Surrogate-model predictions

| formula | method | interface separation energy [J/m²] |
|---|---|---|
| LaRh(010) with a W₂C(101) overlayer | ML-estimated r²SCAN+rVV10 | 3 |